ML estimates for possibly hypothetical materials (not simulated directly)

Compound & Space group & Case & Method & Remark & Result \\
\hline
AgHgInTe3 & Cm & (010) surface & ML-r²SCAN & - & valence band maximum below the vacuum level 5.22 eV \\
Mg2I3Br & C2/m, No. 12 & - & ML-r2SCAN+rVV10 & - & mh* 1.35 m_e \\
BaZnSe2 & Pnma & (201) surface, from the bulk band edges & ML-r²SCAN & - & valence band maximum below the vacuum level 4.82 eV \\
Ni2O(SO4) & P63mc, No. 186 & - & ML-r2SCANh & - & static dielectric constant 7.2 \\
Nb4CuP3 & P222, No. 16 & - & ML-r²SCAN & - & formation energy -0.86 eV per atom \\
crystalline Nb3ZrN4/a-HfO2 interface & - & - & ML-r²SCAN & a learned potential made the glass; this method failed a lab check & gate electrode EWF 3.58 eV \\
TlCaClF2 & P21/m, No. 11 & - & ML-r2SCAN+rVV10 & - & predicted bandgap 4.37 eV \\
monolayer PdS2 on Au(110) & - & - & ML-r2SCAN+rVV10 & - & work per unit area to rigidly separate the interface 0.85 J m⁻² \\
Cs2PbNb2O7 & Imm2 & - & ML-r²SCAN & - & mh* 1.89 m_e \\
SiSrBAlON glass (32.8 at.% Si, 4.2 at.% Sr, 2.9 at.% B, 1.7 at.% Al, 22.2 at.% O and 36.3 at.% N) & - & - & ML-r²SCAN & a learned potential made the glass & total dielectric constant (electronic + ionic) 7.9 \\
Hf3Zr14Ni5Pd3 & P-42m, No. 111 & - & ML-r²SCAN & - & modulus of elasticity in shear 39.6 GPa \\
silicon aluminum yttrium oxide glass (Al/(Si+Al+Y) = 0.37, Y/(Si+Al+Y) = 0.11) & - & - & ML-r²SCAN & a learned potential made the glass & form. energy -3.08 eV per atom \\
CoNiZnSn & F-43m & - & ML-r²SCAN & - & bulk modulus B 152 GPa \\
amorphous SiO2/HfO2 with a mixed-oxide dipole layer (50% Dy, 50% Zr) & - & - & ML-r²SCAN & a learned potential made the glass; this method failed a lab check; the HfO2 is largely crystalline & ΔVt -0.233 V \\
MgHf2TiN4 & P3121, No. 152 & - & ML-r²SCAN & - & formation energy -1.78 eV per atom \\
CdRh2Se4 & Fd-3m, No. 227 & point defect Nd_Cd & ML-r2SCAN with HSE06 band edges & further charges may be stable; 4f levels left out & donor level (0/1+) above Ev 1.29 eV \\
S-As-Ge glass (17 at.% As and 13 at.% Ge, balance S) & - & - & ML-r2SCAN+rVV10 & a learned potential made the glass & energy of formation from the elements -0.12 eV per atom \\
PrAu2In4 & Pnma & (101) surface & ML-r²SCAN & - & electron work function 3.95 eV \\
Se-As-Ga glass (15 at.% As and 4 at.% Ga, balance Se) & - & - & an ML model of a learned potential & - & specific mass 4.21 g cm⁻³ \\
Sn0.125Ge0.875/Ge0.5625Si0.4375 (substrate: Si0.53125Ge0.46875(001)) & - & - & ML-HSE06+SOC & this method failed a lab check & conduction band offset ΔEc (positive if lower in the first layer) -0.05 eV \\
Ga0.8125Al0.1875N/Al0.9375In0.0625N (substrate: AlN(10−10)) & - & - & ML-HSE06+SOC & this method failed a lab check & valence band offset ΔEv (positive if lower in the second layer) 0.59 eV \\
CuBSe2 & Pna21 & Br on Se's site & ML-r2SCAN with HSE06 band edges & further charges may be stable & acceptor level (1-/0) above Ev 1.81 eV \\
TmYCoNiAl4 & P21/m & - & ML-r²SCAN & 4f levels left out & predicted bandgap 0.00 eV \\
Hg0.625Zn0.375S0.8125Te0.1875/Zn0.0625Cd0.5Mg0.4375S (substrate: GaAs(001)) & - & - & ML-HSE06+SOC & this method failed a lab check & valence band offset ΔEv (positive if lower in the second layer) 1.23 eV \\